tetragonal AsRh4TiZn2 (space group P4/mmm, No. 123) by ML-r2SCAN meta-GGA -> elastic constant (C44) 81.0 GPa
hexagonal In3La3Pd2Pt (space group P-62m, No. 189) by ML-r2SCAN meta-GGA -> interband ε2 (0.5 eV) 57
trigonal Ag2CsFeO8V2 (space group P-3, No. 147) by ML-r²SCAN+U -> vibrational free energy (100 K) 56.8 meV/atom
triclinic BaO9Si3Sr2 (space group P-1, No. 2) by ML-r2SCAN meta-GGA -> total infrared intensity 9081 km/mol
monoclinic BaSb2 (space group P2_1/m, No. 11) by ML-r²SCAN+rVV10 -> transverse sound speed 1.79 km/s
orthorhombic F6Ge4O (space group P2_12_12_1, No. 19) by ML-r2SCAN meta-GGA -> bulk over shear modulus 1.56
ScAuSi (space group P-6c2) by ML-r2SCAN meta-GGA -> resistivity times mean free path 87 ×10⁻¹⁶ Ω m²
tetragonal Al3Cu3Ga2Sn6Ti (space group I4mm, No. 107) by ML-r2SCAN meta-GGA -> width of hyperbolic range 0.000 eV
orthorhombic MgRb2Sb2Zn (space group Ibam, No. 72) by ML-r²SCAN+rVV10 shifted to the HSE06 gap -> refractive index at 589 nm 3.53
Y2BaSn (space group P-3m1) by ML-r2SCAN meta-GGA -> permittivity at 633 nm (ε2) 13.6
monoclinic Cd2HgS3 (space group Cc, No. 9), oxygen-on-sulfur substitution (O_S), growth conditions giving the lowest defect formation energy by ML-r²SCAN+rVV10 with HSE06 band edges (remark: further charges may be stable) -> formation energy with Fermi level at valence band top (charge +2) 1.44 eV
orthorhombic CaCo (space group Cmcm, No. 63) by ML-r2SCAN meta-GGA -> universal anisotropy index 0.77
melt-quenched amorphous Fe0.86B0.11Co0.03 by ML-r2SCAN meta-GGA (remark: a learned potential made the glass) -> mean bond length 2.524 Å
LiLa3Te4 (space group P3m1) by ML-r²SCAN+rVV10 -> mean phonon frequency 116 cm-1
rhombohedral Cu4RuSi67 (space group R-3m, No. 166) by ML-r2SCAN meta-GGA -> Debye temperature 611 K
monoclinic Mg11PtSr (space group C2/m, No. 12) by ML-r2SCAN meta-GGA -> absorption of a small sphere in water (700 to 1350 nm) 2.94 μm²/μm³